Ba₂HgLaS₄ (space group P2/m, No. 10)
functional: ML-r²SCAN+rVV10
bulk modulus B: 47 GPa

Mg3Au2Ga2 (space group R-3m)
functional: ML-r²SCAN
bulk modulus B: 72 GPa

RhPS (space group Pca2₁, No. 29)
functional: ML-r²SCAN
bulk modulus B: 168 GPa

La3Co2In4 (space group P-6)
functional: ML-r²SCAN
bulk modulus B: 61 GPa

Mg₂O(CO₄) (space group I4₁/amd, No. 141)
functional: ML-r²SCAN+U
bulk modulus B: 101 GPa

NiCrTe₄ (space group C2/m, No. 12)
functional: ML-r²SCAN+rVV10
bulk modulus B: 35 GPa

Y₆BiSb₅ (space group C2/m, No. 12)
functional: ML-r²SCAN+rVV10
bulk modulus B: 65 GPa

Al₄Cu₃Rh (space group I4/mmm, No. 139)
functional: ML-r²SCAN
bulk modulus B: 149 GPa

La₃Zn₃Bi₃Pd₁₃RuPt₂ (space group P-62m, No. 189)
functional: ML-r²SCAN
bulk modulus B: 124 GPa

CaHo₂In₃ (space group P4/mmm, No. 123)
functional: ML-r²SCAN
bulk modulus B: 54 GPa

Cs₃Zr₂₈Ga₇Cu₇Hg₈ (space group P4/mmm, No. 123)
functional: ML-r²SCAN
bulk modulus B: 54 GPa

Nb₇Ga₁₁PbO₃₅ (space group C2, No. 5)
functional: ML-r²SCAN
bulk modulus B: 176 GPa

RhBi₂ (space group I4/mmm, No. 139)
functional: ML-r²SCAN+rVV10
bulk modulus B: 57 GPa

La₂NiCuGe₄ (space group Cccm, No. 66)
functional: ML-r²SCAN
bulk modulus B: 95 GPa

La₂Te₅O₁₃ (space group Fd-3m, No. 227)
functional: ML-r²SCAN+rVV10
bulk modulus B: 61 GPa

Ba2CaNb3Ga5Sn3 (space group P2)
functional: ML-r²SCAN
bulk modulus B: 66 GPa